Properties predicted by machine learning for possibly hypothetical materials:

- Cu2C (P-3m1): ML-DFT-r2SCAN cohesion energy 4.80 eV per atom